Machine-learning estimates, not calculations

formula, symmetry, case, functional, remark, result
monoclinic ZrO2, -, Mn_i–V_O, ML-estimated HSE, shallow levels aren't counted, transition level above valence band (+6/+5) 0.91 eV
o-HfO2, Pca21, F_i–Na_Hf, ML-predicted HSE, shallow levels aren't counted, transition level above valence band (-2/-4) 2.22 eV